Surrogate-model predictions

Q: What does ML-estimated r2SCAN+rVV10 give for I4/mmm SnF4(001) on R-3m RbLuS2(0001)?
A: The work of separation is 0.41 J/m².

Q: What does ML-estimated r2SCAN+rVV10 give for cubic LiZn(110) on top of cubic Nb3Al2C(110)?
A: The work of separation is 2.73 J/m².

Q: What does ML-estimated r2SCAN+rVV10 give for orthorhombic ZnGeN2(010) on top of rhombohedral CaCN2(01-12)?
A: The work of separation is 0.98 J/m².

Q: What does ML-estimated r2SCAN+rVV10 give for the Sc-terminated ScB2(11−21)/W(110) interface (remark: this method has passed no lab check, and failed one on pairs that react)?
A: The work of separation is 2.86 J/m².

Task: estimate the ML-estimated r2SCAN+rVV10 result for F-43m NbRuSb(110) on I-42d CuAlTe2(110).
Answer: work of separation 1.87 J/m²

Task: estimate the ML-estimated r2SCAN+rVV10 result for cubic HoTl(111) on top of monoclinic TaAs2(20-1).
Answer: work of separation 2.26 J/m²

Q: What does ML-estimated r2SCAN+rVV10 give for trigonal IrGe4(10-10) on top of orthorhombic NiSi(011)?
A: The work of separation is 2.29 J/m².

Task: estimate the ML-estimated r2SCAN+rVV10 result for Pnma GeSe(100) on P4mm BaTiO3(110).
Answer: work of separation 0.48 J/m²

Q: What does ML-estimated r2SCAN+rVV10 give for Fm-3m HfN(100) on Im-3m V(100)?
A: The work of separation is 3.31 J/m².

Task: estimate the ML-estimated r2SCAN+rVV10 result for Al(001) on Ga2O3(100) (β-gallia structure) (remark: this method failed a lab check: a work of adhesion's change between two substrates).
Answer: work of separation 0.69 J/m²

Q: What does ML-estimated r2SCAN+rVV10 give for P4/mmm MnAl(001) on F-43m ScNiSb(100) (remark: this method failed a lab check: work of separation)?
A: The work of separation is 2.77 J/m².

Q: What does ML-estimated r2SCAN+rVV10 give for cubic Ta(100) on top of tetragonal AgTaF6(001) (remark: this method failed a lab check: work of separation)?
A: The work of separation is 1.74 J/m².

Task: estimate the ML-estimated r2SCAN+rVV10 result for the Ca-terminated CaZrO3(010)/La(111) interface (remark: this method failed a lab check: a work of adhesion's change between two substrates).
Answer: work of separation 1.29 J/m²

Q: What does ML-estimated r2SCAN+rVV10 give for the VN(110)/Os(0001) interface (remark: this method has passed no lab check, and failed one on pairs that react)?
A: The work of separation is 3.94 J/m².

Task: estimate the ML-estimated r2SCAN+rVV10 result for cubic MgAu(110) on top of cubic CdTe(110) (remark: this method failed a lab check: work of separation).
Answer: work of separation 0.9 J/m²

Q: What does ML-estimated r2SCAN+rVV10 give for orthorhombic CaTi2O4(010) on top of cubic ThN(111)?
A: The work of separation is 2.5 J/m².

Q: What does ML-estimated r2SCAN+rVV10 give for tetragonal TaO2(110) on top of cubic LiZn(111)?
A: The work of separation is 1.31 J/m².

Task: estimate the ML-estimated r2SCAN+rVV10 result for orthorhombic Mo2C(010) on top of rhombohedral KLaTe2(10-11) (remark: this method failed a lab check: work of separation).
Answer: work of separation 1.45 J/m²

Task: estimate the ML-estimated r2SCAN+rVV10 result for cubic SrTl(100) on top of cubic Au(111).
Answer: work of separation 2.25 J/m²

Q: What does ML-estimated r2SCAN+rVV10 give for tetragonal NbRu(111) on top of cubic NaBr(100) (remark: this method failed a lab check: work of separation)?
A: The work of separation is 0.92 J/m².

Task: estimate the ML-estimated r2SCAN+rVV10 result for rhombohedral Bi(01-12) on top of cubic SmRh(110).
Answer: work of separation 1.68 J/m²

Q: What does ML-estimated r2SCAN+rVV10 give for Pm-3m YAg(100) on Pnma SrNbO3(010)?
A: The work of separation is 2.21 J/m².

Q: What does ML-estimated r2SCAN+rVV10 give for cubic NiSi2(110) on top of cubic Ca2Nb2O7(110) (remark: this method failed a lab check: work of separation)?
A: The work of separation is 0.82 J/m².

Task: estimate the ML-estimated r2SCAN+rVV10 result for orthorhombic SrSn(010) on top of tetragonal MgGeAs2(110) (remark: this method failed a lab check: work of separation).
Answer: work of separation 0.84 J/m²

Q: What does ML-estimated r2SCAN+rVV10 give for cubic TmMg(100) on top of orthorhombic HfTe5(010)?
A: The work of separation is 2.39 J/m².

Task: estimate the ML-estimated r2SCAN+rVV10 result for orthorhombic W2C(101) on top of tetragonal LuVO4(100) (remark: this method failed a lab check: work of separation).
Answer: work of separation 1.82 J/m²

Q: What does ML-estimated r2SCAN+rVV10 give for tetragonal BaCu2O2(100) on top of orthorhombic YScO3(110)?
A: The work of separation is 1.67 J/m².

Q: What does ML-estimated r2SCAN+rVV10 give for monoclinic Ca3WO6(010) on top of cubic RbAu(110)?
A: The work of separation is 0.86 J/m².

Task: estimate the ML-estimated r2SCAN+rVV10 result for tetragonal NbP(101) on top of cubic PtSn2(110).
Answer: work of separation 1.82 J/m²

Task: estimate the ML-estimated r2SCAN+rVV10 result for orthorhombic GdAlO3(100) on top of cubic ZnTe(110).
Answer: work of separation 0.42 J/m²

Task: estimate the ML-estimated r2SCAN+rVV10 result for Cmcm Fe3Al2Si4(010) on C2/m Nb2Se(001).
Answer: work of separation 1.55 J/m²

Q: What does ML-estimated r2SCAN+rVV10 give for Pm-3m LaZn(110) on Pa-3 SrN2O6(100) (remark: this method failed a lab check: work of separation)?
A: The work of separation is 1 J/m².